A fitted model's guesses for materials that may not exist (not simulated directly):

Compound & Space group & System & Theory & Result \\
\hline
Cu16Mo7O32Te & I222 & - & ML-r²SCANh & ε(0) 9.9 \\
VIn6Ni8Sn4 & #223 & neutral vacancy on the vanadium sublattice, V-rich & ML-r²SCAN & E_f 0.51 eV \\